Values estimated by a neural network for known or invented materials (not calculations)

With ML-r2SCAN+rVV10, we obtain for TlAgTe(001) on top of Ta3N5(001) (remark: this method failed a lab check) an ideal work of separation of 0.96 J/m^2.
Calculations on Pm-3m NdZn(100) on Fm-3m LaP(100) with ML-r2SCAN+rVV10 (remark: this method failed a lab check) yield an ideal work of separation of 1.63 J/m^2.
With ML-r2SCAN+rVV10, we obtain for YAg(110) on top of NbB(010), fit 4 (remark: this method failed a lab check) an ideal work of separation of 3.13 J/m^2.
With ML-r2SCAN+rVV10, we obtain for Ca3BiN(100) on top of Ba5Nb4O15(0001) (remark: this method failed a lab check) an ideal work of separation of 1.19 J/m^2.